A fitted model's guesses for possibly hypothetical materials (not simulated directly):

| crystal | symmetry | case | functional | remark | result |
|---|---|---|---|---|---|
| ZnSnAsP | P1̄ | Fe substitutional on Zn, in the growth regime where the defect forms most readily | ML-r2SCAN+rVV10 with HSE06 band edges | further charges may be stable | formation energy with the Fermi level at midgap 1.18 eV |
| 1L-ZrNCl on a cobalt disilicide (111) electrode | - | - | ML-r2SCAN+rVV10 with HSE06 band edges | this method failed a lab check | Schottky barrier Φn 0.43 eV |
| TlLi₆TaO₆ | R3̄m | - | ML-HSE | - | ε_inf 3.84 |
| FrNbF₆ | P4₂/mcm | - | ML-r²SCAN | without LO-TO splitting | ω_max(Γ) 684 cm⁻¹ |
| KSrAlFeO₆ | I4/m | - | ML-GGA-PBEsol | - | estimated band gap 0.00 eV |
| Mg₆Sc₈GaRu | P6̄2m | - | ML-r²SCAN | - | E_form -0.17 eV per atom |
| film of tetragonal CuAu(001) on hexagonal cadmium selenide (101̄0) | - | - | ML-r2SCAN+rVV10 | this method failed a lab check | W_sep 1.47 J/m² |
| Mg₂La/germanium(100) | - | - | ML-r2SCAN with HSE06 band edges | this method failed a lab check | Schottky barrier Φn 0.30 eV |